Estimated by a model fitted to DFT

When rhombohedral Zr₃O(101̄1) covered by CsCl-type TbZn(100) is calculated with ML-predicted r²SCAN+rVV10, the work of separation W_sep is 3.1 J/m^2. When tetragonal ZnF₂(110) covered by orthorhombic Ag₂BaSnSe₄(001) is calculated with ML-predicted r²SCAN+rVV10, the work of separation W_sep is 0.4 J/m^2.